Surrogate-model predictions

surrogate r2SCAN+rVV10 predicts that F-43m SiGe(110)/Pmc2₁ ScAlN₂(110) [wurtzite (10-10)] has a work of separation of 1.73 J/m^2.

surrogate r2SCAN+rVV10 predicts that Fm-3m TaN(100)/Fd-3m C(111) (remark: this method failed a lab check: work of separation) has a work of separation of 5.25 J/m^2.

surrogate r2SCAN+rVV10 predicts that I-42d AgGaS₂(110)/R-3m RbTmO₂(10-11) has a work of separation of 0.83 J/m^2.

surrogate r2SCAN+rVV10 predicts that Im-3m Li(100)/P6₃/mmc Ti(0001) has a work of separation of 1.82 J/m^2.

surrogate r2SCAN+rVV10 predicts that Pmmn TaNi₃(100)/P2₁/m TaS₃(10-1) has a work of separation of 1.5 J/m^2.

surrogate r2SCAN+rVV10 gives Fm-3m Ag(111)/I4/mmm Ca₄Sb₂O(001) (remark: this method failed a lab check: work of separation) a work of separation of 1.01 J/m^2.

surrogate r2SCAN+rVV10 predicts that Fm-3m ThN(110) on I-43d Bi4Si3O12(110) (remark: this method failed a lab check: work of separation) has a work of separation of 3.36 J/m^2.

surrogate r2SCAN+rVV10 predicts that Fm-3m Ni(110)/I4/mcm Cr₅B₃(101) has a work of separation of 4.91 J/m^2.

surrogate r2SCAN+rVV10 predicts that P-6m2 TaN(10-10)/Fm-3m Mg₂Si(110) (remark: this method failed a lab check: work of separation) has a work of separation of 1.49 J/m^2.

surrogate r2SCAN+rVV10 predicts that I4/mcm Mo₅Si₃(100)/Fm-3m ErSb(100) has a work of separation of 2.29 J/m^2.

surrogate r2SCAN+rVV10 gives Fm-3m Ir(110)/F-43m ZnS(100) (remark: this method failed a lab check: work of separation) a work of separation of 2.3 J/m^2.

surrogate r2SCAN+rVV10 predicts that Fm-3m Pb(110)/P6₃/mmc Co(10-11) has a work of separation of 2.29 J/m^2.

surrogate r2SCAN+rVV10 predicts that Pm-3m TiRe(111) on Fm-3m NdTe(100) has a work of separation of 2.53 J/m^2.

surrogate r2SCAN+rVV10 predicts that Fm-3m NiSi₂(110)/Im-3m Nb(100) has a work of separation of 3.72 J/m^2.

surrogate r2SCAN+rVV10 predicts that Ta(110) on BN(110) (zinc blende structure) (remark: this method failed its lab check) has a work of separation of 3 J/m^2.

surrogate r2SCAN+rVV10 predicts that P-3m1 Ta₂C(10-10)/R-3 Mo₃Te₄(10-11) has a work of separation of 2.49 J/m^2.